This document contains no calculations or measurements, only machine-learned estimates of what each named method would give. Some random noise has been added.

For a pair of adjacent defects in Si comprising a single Fe interstitial and a single Zr atom replacing Si, the pair stabilization energy (energy saved by combining two neutral defects into a neutral complex) expected from ML-predicted HSE06 is 1.5 eV.
The entry for a defect pair in Ge (Fd-3m) with a substitutional Pt atom next to the Na-on-Ge substitution records the ML-predicted HSE06 pair binding energy (energy of the isolated neutral defects minus that of the neutral pair) as about 1.6 eV.
The value we adopt for the ML-predicted HSE06 defect-defect binding energy of substitutional Sn on the Si site directly beside P on the Ge sublattice in SiGe (F-43m) (remark: all defects neutral) is about 0.5 eV.
In ML-predicted HSE06, the pair stabilization energy (energy saved by combining two neutral defects into a neutral complex) associated with a complex of one S atom in an interstitial position and Sb on the Ge sublattice at nearest-neighbour separation in germanium is 0.99 eV.
